Mg3Ca (I4/mmm), (001) surface by ML-DFT-r2SCAN -> surface energy 0.66 J/m2